Estimates for ideal, clean interfaces

| compound | method | remark | work of separation W_sep [J/m2] |
|---|---|---|---|
| cubic Pd₁₃Te₃(100)/cubic gold(100) stack | surrogate r²SCAN+rVV10 | - | 2.53 |
| orthorhombic neodymium(III) sulfide (101)/cubic calcium selenide (100) stack | surrogate r²SCAN+rVV10 | - | 0.61 |
| Pnnm CuSe2(010) on Immm CsS(011) | surrogate r²SCAN+rVV10 | this method failed a lab check: work of separation | 0.32 |
| cubic silver(111)/hexagonal rhenium(101̄1) stack | surrogate r²SCAN+rVV10 | - | 3.5 |
| Cmcm HfGe2(010) on P21/m ZrTe3(001) | surrogate r²SCAN+rVV10 | - | 1.2 |
| hexagonal chromium aluminum carbide (0001)/orthorhombic BaPd(010) stack | surrogate r²SCAN+rVV10 | - | 1.54 |
| cubic YPt₂(110)/hexagonal lanthanum bromide (112̄0) stack | surrogate r²SCAN+rVV10 | this method failed a lab check: work of separation | 0.84 |
| silicon carbide (101̄0) (4H structure)/Cu₃Au(111) interface | surrogate r²SCAN+rVV10 | this method failed its lab check | 2.63 |